Estimates for ideal, clean interfaces

[ML-estimated r2SCAN+rVV10] trigonal Ni₂In₃(011̄1)/cubic barium stannate (110) (remark: this method failed a lab check: work of separation): ideal work of separation = 1.24 J/m²